In0.625Al0.375P/Hg0.25Zn0.75S0.5Se0.5 on Ge(110); ML-HSE06 with spin–orbit coupling (remark: this method failed a lab check); hole barrier from the first layer into the second 0.37 eV
AlAs0.125Sb0.875/InAs0.9375Sb0.0625 on GaSb(001); ML-HSE06 with spin–orbit coupling (remark: this method failed a lab check); hole barrier from the first layer into the second 0.06 eV